Machine-learning estimates (not first-principles results).

ML-r2SCAN+rVV10 gives Ag2HgPbSe2S2 (Fmm2) (remark: without LO-TO splitting) a highest optical phonon frequency at Γ of 282 1/cm.